Neural-network predictions for known or invented materials (not calculations)

formula, symmetry, functional, result
Mn3O2(TeO4), "P2, No. 3", ML-r2SCAN+rVV10 and r2SCAN, electron-polaron mass m_pol 2.12 m_e
B2As4Se5S2, "P2_1/m, No. 11", ML-r2SCAN+rVV10, energy separation between the two highest valence bands 0.026 eV